## SiAsSbTeS glass (atomic ratio Si:As:Sb:Te:S = 14:12:7:47:20)
ML-r2SCAN+D3 results
remark: a learned potential made the glass
formation energy per atom (ΔE_f): -0.11 eV per atom

## Sr–Si–Ta–Al–O glass (22.3 at.% Sr, 7.7 at.% Si, 6.1 at.% Ta, 4.5 at.% Al and 59.5 at.% O)
ML-r2SCAN results
remark: a learned potential made the glass
formation energy per atom (ΔE_f): -3.19 eV per atom

## GeSiSbTeSe glass (atomic ratio Ge:Si:Sb:Te:Se = 22:17:19:20:22)
ML-r2SCAN+D3 results
remark: a learned potential made the glass
formation energy per atom (ΔE_f): -0.02 eV per atom

## amorphous As33Ge8Si12Se47
ML-r2SCAN+D3 results
remark: a learned potential made the glass
formation energy per atom (ΔE_f): -0.13 eV per atom